GdSi contact to GaN (0001) by ML-r2SCAN with HSE06 band edges (remark: this method failed a lab check; 4f levels left out) -> n-type Schottky barrier height 0.49 eV
SrSi contact to AlAs (001) by ML-r2SCAN with HSE06 band edges (remark: this method failed a lab check) -> n-type Schottky barrier height 0.64 eV